Within ML-DFT (r2SCAN), Ag<sub>4</sub>BrClF<sub>2</sub> (Pmmn, no. 59) is found to have a r²SCAN energy gap without spin-orbit interaction of 0.8 eV. Within ML-DFT (r2SCAN), HgTeSe<sub>2</sub>S<sub>3</sub> (P-1, no. 2) is found to have a r²SCAN energy gap without spin-orbit interaction of 0.9 eV. C<sub>10</sub>H<sub>11</sub>N<sub>3</sub>O (Cc, no. 9) was studied in ML-DFT (r2SCAN), where its r²SCAN energy gap without spin-orbit interaction equals 3.2 eV. SrSn(BO<sub>3</sub>)F (P-6, no. 174) was studied in ML-DFT (r2SCAN), where its r²SCAN energy gap without spin-orbit interaction equals 3.5 eV. Within ML-DFT (r2SCAN), the barium zirconium sulfide Ba<sub>3</sub>ZrS<sub>5</sub> (I4/mcm, no. 140) is found to have a r²SCAN energy gap without spin-orbit interaction of 1.8 eV. Li<sub>3</sub>Ca<sub>2</sub>SbO<sub>6</sub> (C2/m, no. 12) was studied in ML-DFT (r2SCAN), where its r²SCAN energy gap without spin-orbit interaction equals 4.2 eV. Within ML-DFT (r2SCAN), Ca10V3O12(NO4)3F2 (P-6) is found to have a r²SCAN energy gap without spin-orbit interaction of 3.5 eV. Within ML-DFT (r2SCAN), Na2TiW3O12 (R-3m) is found to have a r²SCAN energy gap without spin-orbit interaction of 2.8 eV. Within ML-DFT (r2SCAN), the scandium indium gallium oxide Sc<sub>8</sub>InGa<sub>7</sub>O<sub>24</sub> (Pm-3m, no. 221) is found to have a r²SCAN energy gap without spin-orbit interaction of 3.8 eV. Within ML-DFT (r2SCAN), VO(PO<sub>4</sub>) (Cc, no. 9) is found to have a r²SCAN energy gap without spin-orbit interaction of 2.1 eV. Within ML-DFT (r2SCAN), Zn3In2P4 (Pnnm) is found to have a r²SCAN energy gap without spin-orbit interaction of 0.8 eV. Within ML-DFT (r2SCAN), C15H15AuN4O2S2 (No. 2) is found to have a r²SCAN energy gap without spin-orbit interaction of 2.6 eV. Within ML-DFT (r2SCAN), the magnesium scandium tantalum nitride Mg<sub>2</sub>ScTaN<sub>4</sub> (Pmn2<sub>1</sub>, no. 31) is found to have a r²SCAN energy gap without spin-orbit interaction of 3.5 eV. Within ML-DFT (r2SCAN), AgAsO2F2 (C2/c) is found to have a r²SCAN energy gap without spin-orbit interaction of 1.2 eV. Within ML-DFT (r2SCAN), Be<sub>3</sub>SiS<sub>5</sub> (C222<sub>1</sub>, no. 20) is found to have a r²SCAN energy gap without spin-orbit interaction of 3.1 eV. Within ML-DFT (r2SCAN), CrHSe<sub>2</sub> (R3m, no. 160) is found to have a r²SCAN energy gap without spin-orbit interaction of 1.1 eV.